Machine-learning estimates, not calculations

- tetragonal ZrO2 (No. 137), interstitial Sn (Sn(i)) diffusion, charge state +2: estimated HSE06 migration barrier 1.75 eV
- wurtzite AlN (P63mc), P on N's site next to interstitial Co: estimated HSE06 (remark: shallow levels aren't counted) acceptor ionization energy (0/-1) 5.08 eV
- fcc Cu (No. 225), vacancy-assisted diffusion of substitutional Sc on Cu sites: ML-r²SCAN migration barrier 0.87 eV
- anatase (TiO2), (Se(O) + Fe(i)) complex: ML-predicted HSE06 (remark: shallow levels aren't counted) transition level ε(+2/+1) measured from the VBM 2.41 eV
- monoclinic HfO2 (No. 14), (Ag(Hf) + C(O)) complex: ML-estimated HSE06 (remark: shallow levels aren't counted) transition level ε(+3/+1) measured down from the CBM 3.53 eV
- wurtzite GaN, (Y(Ga) + Zn(Ga)) complex: surrogate HSE06 pairing energy (energy released on pairing) for Fermi level at the conduction band minimum 0.05 eV
- theta-Al2O3 (No. 12), Ta on the Al site complexed with interstitial vanadium: ML-HSE06 pairing energy (energy released on pairing) for (Ta(Al)-vanadium(i))^0 from Ta(Al)^0 + vanadium(i)^0 1.34 eV
- beta-Ga2O3 (C2/m), Ti on Ga's site next to interstitial H: ML-estimated HSE06 (remark: shallow levels aren't counted) transition level ε(+2/+1) measured from the VBM 3.12 eV